Machine-learning estimates, not calculations

| Formula | Space group | System | Theory | Remark | Result |
|---|---|---|---|---|---|
| monoclinic zirconium(IV) oxide | No. 14 | carbon on the zirconium site complexed with strontium on the zirconium site | ML-HSE06 hybrid DFT | - | binding energy (positive if they attract) (between neutral defects) 1.91 eV |
| ordered Hf₀.₅Zr₀.₅O₂ | No. 7 | indium on the hafnium site complexed with the zirconium vacancy, ordered alloy phase | surrogate HSE06 hybrid DFT | shallow levels aren't counted | transition level above valence band (-3/-5) 2.18 eV |
| bixbyite diindium trioxide | - | interstitial zirconium diffusion, 2+ charge state | estimated r2SCAN meta-GGA | - | migration barrier 1.87 eV |
| β-Ga2O3 | C2/m | Na on Ga's site next to interstitial H | estimated HSE06 hybrid DFT | shallow levels aren't counted | transition level above valence band (+2/+1) 0.3 eV |
| 4H-carborundum | No. 186 | gold on the silicon site complexed with sulfur on the silicon site | surrogate HSE06 hybrid DFT | - | binding energy (positive if they attract) (Fermi level at the conduction band's bottom) 1.09 eV |
| wurtzite GaN | P63mc | Li on Ga's site next to Ti on Ga's site | surrogate HSE06 hybrid DFT | - | binding energy (positive if they attract) (Li_Ga(-1) + Ti_Ga(+1) → Li_Ga–Ti_Ga(0)) 0.8 eV |
| monoclinic hafnium(IV) oxide | No. 14 | beryllium on the hafnium site complexed with strontium on the hafnium site | estimated HSE06 hybrid DFT | - | binding energy (positive if they attract) (Be_Hf(0) + Sr_Hf(0) → Be_Hf–Sr_Hf(0)) 2.13 eV |
| alpha-aluminum(III) oxide | No. 167 | carbon on the aluminum site complexed with the nickel interstitial | surrogate HSE06 hybrid DFT | shallow levels aren't counted | transition level above valence band (-1/-2) 5.74 eV |
| zinc blende gallium(III) antimonide | - | interstitial hafnium diffusion, 4+ charge state | estimated r2SCAN meta-GGA | - | migration barrier 1.7 eV |
| quartz-type germanium(IV) oxide | - | aluminum on the germanium site complexed with chlorine on the oxygen site | surrogate HSE06 hybrid DFT | - | binding energy (positive if they attract) (Al_Ge(-1) + Cl_O(+1) → Al_Ge–Cl_O(0)) 1.37 eV |
| rutile titanium(IV) oxide | - | magnesium on the titanium site complexed with zinc on the titanium site | ML-HSE06 hybrid DFT | shallow levels aren't counted | transition level above valence band (-2/-4) 0.85 eV |
| ZB indium monophosphide | - | barium on the indium site complexed with the iron interstitial | ML-estimated HSE06 hybrid DFT | shallow levels aren't counted | transition level above valence band (+1/0) 0.53 eV |
| C-type yttrium sesquioxide | - | niobium on the yttrium site complexed with the manganese interstitial | ML-HSE06 hybrid DFT | - | binding energy (positive if they attract) (Fermi level at the conduction band's bottom) 0.74 eV |
| zinc blende gallium monophosphide | - | interstitial cobalt diffusion, neutral charge state | ML-estimated r2SCAN meta-GGA | - | migration barrier 0.46 eV |
| wurtzite AlN | P63mc | Zr on Al's site next to interstitial Na | ML-predicted HSE06 hybrid DFT | shallow levels aren't counted | transition level above valence band (+2/+1) 3.82 eV |
| c-elemental silicon | - | substitutional indium dopant complexed with the beryllium interstitial | estimated HSE06 hybrid DFT | - | binding energy (positive if they attract) (In_Si(-1) + Be_i(0) → In_Si–Be_i(-1)) 0.27 eV |